Surrogate-model predictions

Calculations on F on O's site next to interstitial Fe in cubic Y2O3 in Ia-3 with ML-predicted DFT-HSE06 yield a complex binding energy (F_O^+ + Fe_i^+ -> (F_O–Fe_i)^2+, positive = bound) of -0.26 eV.
With estimated DFT-HSE06, we obtain for a pair made of nickel substituting for zirconium and hafnium substituting for zirconium in baddeleyite (ZrO2) (remark: shallow levels aren't counted) a charge-state transition level (3-/2-) referenced to the VBM of 5.02 eV.
With ML-predicted DFT-r2SCAN, we obtain for diffusion of interstitial copper in diamond-cubic C (-1 charge state) a migration barrier of 2.44 eV.
Calculations on Mg on Ge's site next to P on Si's site in zinc-blende SiGe in F-43m (an ordered alloy) with surrogate DFT-HSE06 yield a complex binding energy (Mg_Ge^2- + P_Si^+ -> (Mg_Ge–P_Si)^-, positive = bound) of 1.23 eV.
Calculations on a pair made of silicon substituting for lanthanum and nitrogen substituting for oxygen in hexagonal La2O3 in #164 with ML-DFT-HSE06 yield a complex binding energy (neutral defects, positive = bound) of 3.03 eV.
With estimated DFT-HSE06, we obtain for B on Ga's site next to Re on Ga's site in wurtzite GaN in P63mc a complex binding energy (E_F = E_v + E_g/2, positive = bound) of 0.31 eV.
With ML-predicted DFT-HSE06, we obtain for In on Zn's site next to Nb on Zn's site in ZnTe in F-43m (remark: shallow levels aren't counted) a charge-state transition level (+/2+) referenced to the VBM of 1 eV.
Calculations on a pair made of selenium substituting for oxygen and nitrogen substituting for oxygen in ceria (CeO2) with ML-DFT-HSE06 yield a complex binding energy (N_O^3+ + Se_O^2+ -> (N_O–Se_O)^5+, positive = bound) of 1.17 eV.
Calculations on C on Ga's site next to Ge on Ga's site in zinc-blende GaP in F-43m with ML-estimated DFT-HSE06 yield a complex binding energy (C_Ga^- + Ge_Ga^+ -> (C_Ga–Ge_Ga)^0, positive = bound) of 0.56 eV.
With ML-DFT-HSE06, we obtain for Mg on Ga's site next to interstitial Mn in beta-Ga2O3 in C2/m a complex binding energy (n-type limit, E_F = E_c, positive = bound) of 0.2 eV.
With ML-estimated DFT-HSE06, we obtain for a pair made of interstitial iron and tin substituting for boron in c-BN (remark: shallow levels aren't counted) a charge-state transition level (+/2+) referenced to the VBM of 2.94 eV.
Calculations on In on Al's site next to a vacancy of Al in wurtzite AlN in P63mc with ML-DFT-HSE06 yield a complex binding energy (n-type limit, E_F = E_c, positive = bound) of 0.15 eV.